1. Ca2Mg4ZnCd2Te8Se in No. 2: ML-r²SCAN and r²SCAN+rVV10 static ε_r 10
2. K3SrPr3Cd6S15 in No. 164: ML-r²SCAN and r²SCAN+rVV10 static ε_r 10
3. CuFeO2 in P63/mmc: ML-r²SCANh static ε_r 14
4. Er(HSO4)3 in No. 14: ML-DFT (r2SCAN) static ε_r 6.1
5. CaMgF4 in Cmc21: ML-r²SCAN+rVV10 static ε_r 9
6. Ac2Hf2TaVO12 in No. 3: ML-PBE0 static ε_r 24
7. MnSnTi(PO4)3 in R3c: ML-r²SCAN+U and HSE06 static ε_r 10
8. ZnInCrS4 in No. 74: ML-DFT (r2SCAN) static ε_r 12
9. Cu2CaSiS4 in No. 82: ML-r²SCANh static ε_r 9
10. GaAlGeTe4 in No. 82: ML-r²SCAN and r²SCAN+rVV10 static ε_r 16
11. Pr4O4(PO4)Br in Pmn21: ML-DFT (r2SCAN) static ε_r 17
12. Li4O(O2) in No. 162: ML-DFT (r2SCAN) static ε_r 9
13. CaBe2N2 in No. 164: ML-hybrid DFT (HSE06) static ε_r 13
14. SrCu3Sn4O12 in No. 12: ML-r²SCAN and HSE06 static ε_r 14
15. AgTiVO5 in Pna21: ML-DFT (r2SCAN) static ε_r 29
16. Y2SeS2 in Cc: ML-r²SCAN and r²SCAN+rVV10 static ε_r 16